# Output of a DFT surrogate for possibly hypothetical materials (not calculations)

Q: What does ML-r²SCAN with HSE06 band edges give for substitutional Si on the B site (SiB) in BaSb₂B₂O₇ (space group R32) (remark: further charges may be stable)?
A: The charge-state transition level (0/−1) referenced to the VBM is 3.10 eV.